# Properties predicted by machine learning for materials that may not exist

a-Si<sub>0.44</sub>Al<sub>0.39</sub>Sc<sub>0.17</sub>O<sub>1.72</sub> was studied in ML-r2SCAN with HSE06's shift (remark: a learned potential made the glass; this method failed a lab check), where its predicted optical band gap (Tauc) equals 6.15 eV.

Within ML-r2SCAN with HSE06's shift, amorphous Mg63Zr37 oxide (remark: a learned potential made the glass; this method failed a lab check) is found to have a predicted optical band gap (Tauc) of 5.27 eV.

Within ML-r2SCAN with HSE06's shift, amorphous Y47La40Hf13 oxide (remark: a learned potential made the glass; this method failed a lab check) is found to have a predicted optical band gap (Tauc) of 5.21 eV.

Within ML-r2SCAN with HSE06's shift, amorphous Zn52Sn31La17 oxide (remark: a learned potential made the glass; this method failed a lab check) is found to have a predicted optical band gap (Tauc) of 2.77 eV.

a-Sb<sub>0.23</sub>Te<sub>0.53</sub>Se<sub>0.24</sub> was studied in ML-r2SCAN with HSE06's shift (remark: a learned potential made the glass; this method failed a lab check), where its predicted optical band gap (Tauc) equals 0.65 eV.

Within ML-r2SCAN with HSE06's shift, a-Si<sub>0.71</sub>K<sub>0.23</sub>Ta<sub>0.06</sub>O<sub>1.69</sub> (remark: a learned potential made the glass; this method failed a lab check) is found to have a predicted optical band gap (Tauc) of 5.84 eV.

amorphous Zr89Zn11 oxide was studied in ML-r2SCAN with HSE06's shift (remark: a learned potential made the glass; this method failed a lab check), where its predicted optical band gap (Tauc) equals 5.06 eV.

Within ML-r2SCAN with HSE06's shift, a-In<sub>0.73</sub>Sn<sub>0.2</sub>Ge<sub>0.07</sub>O<sub>1.64</sub> (remark: a learned potential made the glass; this method failed a lab check) is found to have a predicted optical band gap (Tauc) of 2.11 eV.

amorphous Si77La12Fe11 oxide was studied in ML-r2SCAN with HSE06's shift (remark: a learned potential made the glass; this method failed a lab check), where its predicted optical band gap (Tauc) equals 5.39 eV.

a-Si<sub>0.84</sub>Ga<sub>0.13</sub>Al<sub>0.03</sub>O<sub>1.92</sub> was studied in ML-r2SCAN with HSE06's shift (remark: a learned potential made the glass; this method failed a lab check), where its predicted optical band gap (Tauc) equals 5.95 eV.

a-Ti<sub>0.64</sub>La<sub>0.26</sub>Ba<sub>0.06</sub>Zr<sub>0.04</sub>O<sub>1.81</sub> was studied in ML-r2SCAN with HSE06's shift (remark: a learned potential made the glass; this method failed a lab check), where its predicted optical band gap (Tauc) equals 4.34 eV.

a-Al<sub>0.65</sub>Ta<sub>0.18</sub>Mg<sub>0.17</sub>O<sub>1.59</sub> was studied in ML-r2SCAN with HSE06's shift (remark: a learned potential made the glass; this method failed a lab check), where its predicted optical band gap (Tauc) equals 5.20 eV.